Estimates for ideal, clean interfaces

Task: estimate the ML-r2SCAN+rVV10 result for SnTe(100)/AlN(10$\bar{1}$0).
Answer: work of separation 0.98 J/m²

Q: What does ML-r2SCAN+rVV10 give for Pm-3m Pd3Sn(111) on F-43m ZnS(110) (remark: this method failed a lab check: work of separation)?
A: The work of separation is 0.86 J/m².